La₂Hf₉Sc₄Nb₃N₁₈ [C2/m, No. 12] by ML-r2SCAN meta-GGA → predicted Eg 0.00 eV
LaFeCoTe₂ [I4̄m2, No. 119] by ML-r2SCAN meta-GGA → predicted Eg 0.00 eV
Y₃AgIn₂ [R3̄m, No. 166] by ML-r2SCAN+rVV10 → predicted Eg 0.00 eV
Mn₁₆F₁₅O₄₄(SeO₄) [P1, No. 1] by ML-r2SCAN+U → predicted Eg 0.63 eV
NaAlSe₂ [R3̄m, No. 166] by ML-r2SCAN+rVV10 → predicted Eg 2.37 eV
ZrTa₂O₇ [P2₁/c, No. 14] by ML-r2SCAN meta-GGA → predicted Eg 3.56 eV
Mg14SnIn [P-31m] by ML-r2SCAN meta-GGA → predicted Eg 0.00 eV
Sc₂Ti₂NbIr₂Ru [Fm3̄m, No. 225] by ML-r2SCAN meta-GGA → predicted Eg 0.00 eV
C₁₃H₁₆Np₂N₄O [P1̄, No. 2] by ML-r2SCAN+rVV10 → predicted Eg 1.34 eV
C₁₄H₁₂INTe [P1̄, No. 2] by ML-r2SCAN+rVV10 → predicted Eg 2.25 eV
Cu₃Mn(BF₄)₈ [C2/m, No. 12] by ML-r2SCAN+rVV10 → predicted Eg 0.89 eV
Y₃AgF₁₀ [Fm3̄m, No. 225] by ML-r2SCAN meta-GGA → predicted Eg 4.13 eV